Surrogate-model predictions

{"formula": "α-Al2O3", "sg": "R-3c", "case": "Be on Al's site next to Zn on Al's site", "xc": "estimated hybrid DFT (HSE06)", "binding energy E_b (Be(Al)^{0} + Zn(Al)^{0} → (Be(Al)–Zn(Al))^{0}, energy cost of separating the pair) [eV]": 0.56}
{"formula": "HfO2", "sg": "Pca21", "case": "Sc on Hf's site next to Ta on Hf's site", "xc": "ML-predicted hybrid DFT (HSE06)", "binding energy E_b (n-type limit, E_F = E_c, energy cost of separating the pair) [eV]": -0.54}